compound; space group; case; theory; ΔE_f without atomic relaxation [eV]
KHf4Se8; R-3m; neutral selenium monovacancy, selenium-rich environment; ML-r2SCAN; 4.1
Na3CeHo2Te6; C2/m; neutral tellurium monovacancy, tellurium-rich environment; ML-r2SCAN+rVV10; 4.4
Sc3AlSi3; C2/m; neutral scandium monovacancy, scandium-rich environment; ML-r2SCAN; 3.3
RaTe2O6; P-31m; neutral tellurium monovacancy, tellurium-rich environment; ML-r2SCAN; 9